Estimates for ideal, clean interfaces

When I4/m Hf5Te4(100) on Pnma SrRuO3(100) is calculated with surrogate r2SCAN+rVV10, the ideal work of separation is 1.99 J m-2.